ML-r²SCAN with HSE06 band edges predicts that a F atom occupying a S lattice site in CuInSeS (Cc) (remark: further charges may be stable) has an E_CBM - E(0/1-) of 0.0 eV. ML-r²SCAN gives PdIn2Ga (C2/m) a lateral contraction ratio ν of 0.36.